# ML estimates for known or invented materials (not simulated directly)

| crystal | functional | remark | result |
|---|---|---|---|
| In$_{0.375}$Ga$_{0.625}$Sb–In$_{0.9375}$Ga$_{0.0625}$As$_{0.875}$Sb$_{0.125}$ heterointerface on In$_{0.375}$Al$_{0.625}$Sb(001) | ML-HSE06+SOC | this method failed a lab check | conduction band step from In$_{0.375}$Ga$_{0.625}$Sb to In$_{0.9375}$Ga$_{0.0625}$As$_{0.875}$Sb$_{0.125}$ -0.7 eV |
| hexagonal Sr(0001)/hexagonal Si$_{3}$N$_{4}$(10$\bar{1}$0) junction, coincidence cell 3 | ML-r2SCAN+rVV10 | this method failed a lab check | W$_{sep}$ 2.7 J/m2 |